{"formula": "monoclinic SrNbF7(001) slab", "sg": "P21/m", "xc": "ML-DFT-r2SCAN", "surface energy γ [J/m^2]": 0.32}